Machine-learning estimates, not calculations

ML-estimated r2SCAN+rVV10 gives Ni(001) on VSi2(11−21) (C40 structure) (remark: this method has passed no lab check, and failed one on pairs that react) a W_sep of 4.55 J m⁻².
ML-estimated r2SCAN+rVV10 predicts that P63/mmc Tl(0001) on top of I41/amd GdVO4(110) (remark: this method failed a lab check: work of separation) has a W_sep of 0.5 J m⁻².
ML-estimated r2SCAN+rVV10 gives I4/mmm Pt2Si(112) on top of Pnma NiGe(001) a W_sep of 2.79 J m⁻².
ML-estimated r2SCAN+rVV10 predicts that Pbcn W2C(101) on top of P-3m1 Pr2O2S(0001) (remark: this method failed a lab check: work of separation) has a W_sep of 2.06 J m⁻².
ML-estimated r2SCAN+rVV10 predicts that P4/mmm FePt(100) on top of I41/a CaMoO4(101) (remark: this method failed a lab check: work of separation) has a W_sep of 0.93 J m⁻².
ML-estimated r2SCAN+rVV10 predicts that B-ended aluminium diboride-structured ScB2(11−21) covered by Sc(0001) (remark: this method has passed no lab check, and failed one on pairs that react) has a W_sep of 4.67 J m⁻².
ML-estimated r2SCAN+rVV10 predicts that P4/mmm MnAl(201) on top of Fm-3m Cu(100) has a W_sep of 3.04 J m⁻².
ML-estimated r2SCAN+rVV10 predicts that anti-rutile-structured Ti2N(110) covered by Zn(0001) (remark: this method has passed no lab check, and failed one on pairs that react) has a W_sep of 2.77 J m⁻².
ML-estimated r2SCAN+rVV10 gives Fm-3m Au(111) on top of Fm-3m Cu(110) a W_sep of 2.94 J m⁻².
ML-estimated r2SCAN+rVV10 gives P42/ncm AuI(001) on Pm-3m Ca3BiN(100) a W_sep of 0.59 J m⁻².
ML-estimated r2SCAN+rVV10 predicts that Pm-3m TiRe(110) on F-43m GaP(110) (remark: this method failed a lab check: work of separation) has a W_sep of 3.39 J m⁻².
ML-estimated r2SCAN+rVV10 predicts that Cmcm HfTe5(010) on top of Fddd RuAl2(001) (remark: this method failed a lab check: work of separation) has a W_sep of 0.91 J m⁻².